Properties predicted by machine learning for materials that may not exist

Task: estimate the ML-r²SCAN with hybrid band edges result for amorphous Nb0.6Y0.4O2.1 on Si (remark: a learned potential made the glass; this method failed a lab check).
Answer: electron barrier 0.52 eV

Task: estimate the ML-r²SCAN+rVV10 result for amorphous Ca64B31La5 oxynitride with 38% N (remark: a learned potential made the glass).
Answer: density 2.99 g/cm³

Task: estimate the ML-r²SCAN+rVV10 with HSE06 band edges result for W(110) on ZnF2(110) (rutile structure).
Answer: electron barrier 1.65 eV

Task: estimate the ML-r²SCAN on a learned potential's paths result for Cu vacancy hopping in Cu3TaTeSe3 (space group R3m, no. 160) (ion charge: 1, path: the easiest).
Answer: migration barrier 1.04 eV

Task: estimate the ML-r²SCAN+rVV10 result for a-Si19Te69S12 (remark: a learned potential made the glass).
Answer: density 4.62 g/cm³

Q: What does ML-r²SCAN give for LaYRuGe2 (space group I-4m2, no. 119)?
A: The plasma frequency is 2.80 eV.

Task: estimate the ML-HSE06 result for MgZn3TeS3 (space group R3m, no. 160).
Answer: predicted band gap 1.97 eV

Q: What does ML-HSE06 give for Al2GeS4(SH)2 (space group C2/c, no. 15)?
A: The electronic permittivity is 4.32.